{"compound": "Immm CsS(101) on R-3 ZnPdF6(0001)", "method": "ML-r2SCAN+rVV10 with HSE06 band edges", "ΔEv (CsS relative to ZnPdF6) [eV]": 3.08}
{"compound": "cubic Si(100)/trigonal SrSb2O6(10-12)", "method": "ML-r2SCAN+rVV10 with HSE06 band edges", "ΔEv (Si relative to SrSb2O6) [eV]": 4.11}
{"compound": "orthorhombic ScAlO3(100)/ferroelectric orthorhombic HfO2(110)", "method": "ML-r2SCAN+rVV10 with HSE06 band edges", "ΔEv (ScAlO3 relative to HfO2) [eV]": -0.40}
{"compound": "orthorhombic GeS(001)/pyrite-type RuTe2(100)", "method": "ML-r2SCAN+rVV10 with HSE06 band edges", "ΔEv (GeS relative to RuTe2) [eV]": 0.45}
{"compound": "tetragonal AgIn5Se8(001)/c-BN(100)", "method": "ML-r2SCAN+rVV10 with HSE06 band edges", "ΔEv (AgIn5Se8 relative to BN) [eV]": 0.39}
{"compound": "cubic BaO(100)/cubic CdS(110)", "method": "ML-r2SCAN+rVV10 with HSE06 band edges", "ΔEv (BaO relative to CdS) [eV]": 0.14}
{"compound": "tetragonal Tb2O2Te(103)/cubic SiGe(110)", "method": "ML-r2SCAN+rVV10 with HSE06 band edges", "remark": "4f levels left out", "ΔEv (Tb2O2Te relative to SiGe) [eV]": -1.02}
{"compound": "Fm-3m BaO(100) on Cmcm BaZnOS(010)", "method": "ML-r2SCAN+rVV10 with HSE06 band edges", "ΔEv (BaO relative to BaZnOS) [eV]": 1.58}
{"compound": "defect chalcopyrite ZnAl2Te4(100)/cubic PoO2(110)", "method": "ML-r2SCAN+rVV10 with HSE06 band edges", "ΔEv (ZnAl2Te4 relative to PoO2) [eV]": -0.08}
{"compound": "1:2 ordered perovskite Ba3MgNb2O9(01-11)/monoclinic SrBi2O4(100)", "method": "ML-r2SCAN+rVV10 with HSE06 band edges", "ΔEv (Ba3MgNb2O9 relative to SrBi2O4) [eV]": -0.71}
{"compound": "pyrite-type RuTe2(100)/cubic BaSnO3(100), coincidence cell 3", "method": "ML-r2SCAN+rVV10 with HSE06 band edges", "ΔEv (RuTe2 relative to BaSnO3) [eV]": 0.89}
{"compound": "F-43m SiC(110) on Fm-3m Rb2S(111)", "method": "ML-r2SCAN+rVV10 with HSE06 band edges", "ΔEv (SiC relative to Rb2S) [eV]": -1.00}
{"compound": "R-3c Fe2O3(10-11) on Fm-3m RbBr(100)", "method": "ML-r2SCAN+rVV10 with HSE06 band edges", "ΔEv (Fe2O3 relative to RbBr) [eV]": 0.25}
{"compound": "orthorhombic P(010)/cubic CsPbBr3(100)", "method": "ML-r2SCAN+rVV10 with HSE06 band edges", "ΔEv (P relative to CsPbBr3) [eV]": 0.19}
{"compound": "hexagonal BeO(11-20)/rhombohedral MgAl2Se4(0001)", "method": "ML-r2SCAN+rVV10 with HSE06 band edges", "ΔEv (BeO relative to MgAl2Se4) [eV]": -3.19}
{"compound": "perovskite LaRhO3(100)/cubic RuSi(110)", "method": "ML-r2SCAN+rVV10 with HSE06 band edges", "ΔEv (LaRhO3 relative to RuSi) [eV]": -1.25}
{"compound": "Fdd2 PtF4(010) on Fm-3m CaSe(100), fit 2", "method": "ML-r2SCAN+rVV10 with HSE06 band edges", "ΔEv (PtF4 relative to CaSe) [eV]": -1.77}
{"compound": "cubic CdSe(110)/orthorhombic Bi2S3(100)", "method": "ML-r2SCAN+rVV10 with HSE06 band edges", "ΔEv (CdSe relative to Bi2S3) [eV]": 0.48}
{"compound": "Pnma Mg2SiO4(010) on Ia-3 In2O3(100)", "method": "ML-r2SCAN+rVV10 with HSE06 band edges", "ΔEv (Mg2SiO4 relative to In2O3) [eV]": -0.49}
{"compound": "SiO2(100) [P43212]/rhombohedral ZnGeO3(0001), coincidence cell 2", "method": "ML-r2SCAN+rVV10 with HSE06 band edges", "ΔEv (SiO2 relative to ZnGeO3) [eV]": -0.11}
{"compound": "cubic CdTe(100)/orthorhombic GeAsSe(001)", "method": "ML-r2SCAN+rVV10 with HSE06 band edges", "ΔEv (CdTe relative to GeAsSe) [eV]": 1.20}
{"compound": "orthorhombic Zn2SnO4(001) [spinel (100)]/cubic Ge(100)", "method": "ML-r2SCAN+rVV10 with HSE06 band edges", "ΔEv (Zn2SnO4 relative to Ge) [eV]": -2.79}
{"compound": "trigonal SnS2(0001)/monoclinic NiPS3(001)", "method": "ML-r2SCAN+rVV10 with HSE06 band edges", "ΔEv (SnS2 relative to NiPS3) [eV]": -0.52}
{"compound": "TiO2(101) [I41/amd]/cubic GaP(110)", "method": "ML-r2SCAN+rVV10 with HSE06 band edges", "ΔEv (TiO2 relative to GaP) [eV]": -2.83}
{"compound": "cubic NbRuSb(110)/tetragonal Ga2Te5(100)", "method": "ML-r2SCAN+rVV10 with HSE06 band edges", "ΔEv (NbRuSb relative to Ga2Te5) [eV]": 0.29}
{"compound": "trigonal MgO2H2(0001)/orthorhombic Ca3SiO(100)", "method": "ML-r2SCAN+rVV10 with HSE06 band edges", "ΔEv (MgO2H2 relative to Ca3SiO) [eV]": -5.42}
{"compound": "α-Mg3Sb2(0001)/TiO2(101) [I41/amd]", "method": "ML-r2SCAN+rVV10 with HSE06 band edges", "ΔEv (Mg3Sb2 relative to TiO2) [eV]": 3.59}
{"compound": "tetragonal MgF2(101)/tetragonal InGaSb2(100) [zincblende (110)]", "method": "ML-r2SCAN+rVV10 with HSE06 band edges", "ΔEv (MgF2 relative to InGaSb2) [eV]": -6.25}
{"compound": "R-3 MnTiO3(01-12) on P-3m1 CaZn2P2(10-11)", "method": "ML-r2SCAN+rVV10 with HSE06 band edges", "ΔEv (MnTiO3 relative to CaZn2P2) [eV]": -1.88}
{"compound": "orthorhombic AlInN2(110) [wurtzite (10-10)]/tetragonal CuGaSe2(101)", "method": "ML-r2SCAN+rVV10 with HSE06 band edges", "ΔEv (AlInN2 relative to CuGaSe2) [eV]": -1.20}
{"compound": "orthorhombic Sb2S3(100)/cubic HfO2(111)", "method": "ML-r2SCAN+rVV10 with HSE06 band edges", "ΔEv (Sb2S3 relative to HfO2) [eV]": 1.88}
{"compound": "rhombohedral RbHoSe2(0001)/tetragonal SnO2(100)", "method": "ML-r2SCAN+rVV10 with HSE06 band edges", "remark": "4f levels left out", "ΔEv (RbHoSe2 relative to SnO2) [eV]": 3.34}